{"formula": "LiSr2CuAs2", "sg": "No. 187", "xc": "ML-HSE06 hybrid DFT", "predicted band gap [eV]": 1.13}
{"formula": "C7H7N2NdO8", "sg": "P-1", "xc": "ML-HSE06 hybrid DFT", "electronic contribution to the dielectric constant": 2.76}
{"formula": "(021)-oriented Sc5Rh2Ga4 surface", "sg": "No. 55", "xc": "ML-r2SCAN meta-GGA", "workfunction [eV]": 3.61}
{"formula": "C7H9N2NaO6", "sg": "No. 2", "xc": "ML-r2SCAN+rVV10", "shear modulus of elasticity [GPa]": 9.2}
{"formula": "(101)-oriented ordered Si0.75Sn2.25S5 surface", "sg": "No. 2", "xc": "ML-r2SCAN meta-GGA", "IP [eV]": 5.72}
{"formula": "BaGa2O4", "sg": "No. 14", "xc": "ML-r2SCAN meta-GGA", "κ_L (avg., isotopically pure, 300 K, r2SCAN-BTE) [W/(m·K)]": 1.46}
{"formula": "Gd3Si5 on GaN(0001)", "xc": "ML-r2SCAN with HSE06 band edges", "remark": "this method failed a lab check; 4f levels left out", "electron barrier height [eV]": 0.60}
{"formula": "a-ZrSe (atomic ratio Zr:Se = 26:74)", "xc": "ML-r2SCAN meta-GGA", "remark": "a learned potential made the glass", "ε_s": 17.2}